# Predictions of a model fitted to DFT for real and hypothetical materials

Q: What does ML-r2SCAN+rVV10 give for Ag3In3B (silver indium boride) (P-62m, hexagonal)?
A: The predicted E_gap is 0.0 eV.

Q: What does ML-r2SCAN give for La in Ti at 700 K?
A: The ΔG_seg at grain boundaries is -0.4 eV.

Task: estimate the ML-r2SCAN result for Li3WO2F2 (Cmmm, orthorhombic).
Answer: electron effective mass m* 0.9 m_e

Task: estimate the ML-r2SCAN+rVV10 with HSE06 band edges result for P42/mnm MgF2(110) on I41/amd HfSiO4(101), fit 3.
Answer: valence band lineup (MgF2 measured from HfSiO4) -2.9 eV

Q: What does ML-HSE06 give for As on Se's site in CdGaAsSe (R3m) (remark: further charges may be stable)?
A: The ε(0/-) − E_v is 0.2 eV.

Q: What does ML-r2SCAN give for Sc8P3Te3Se (R-3m, rhombohedral)?
A: The E_form is -1.5 eV atom⁻¹.

Task: estimate the ML-HSE06 result for InSb3S6 (P21/m, monoclinic).
Answer: predicted E_gap 1.6 eV

Task: estimate the ML-PBEsol with spin–orbit coupling result for Hf2CrSnS3 (P-3m1).
Answer: resistivity ρ at 300 K 78 micro-ohm cm

Task: estimate the ML-r2SCAN+rVV10 result for a-Ti0.53Ge0.34La0.08Al0.05O1.935 (remark: a learned potential made the glass).
Answer: density 4.2 g/cm3

Task: estimate the ML-r2SCAN+rVV10 result for a-Ti0.6Ge0.4O2 (remark: a learned potential made the glass).
Answer: density 3.9 g/cm3

Q: What does ML-r2SCAN give for the (10-11) surface plane of CsYS2 (cesium yttrium sulfide) (R-3m, rhombohedral) (from the bulk band edges)?
A: The valence band maximum below the vacuum level is 4.2 eV.

Task: estimate the ML-r2SCAN result for the (101) surface plane of Fe-Cu compound Fe2Cu5 (C2/c, monoclinic).
Answer: workfunction 4.7 eV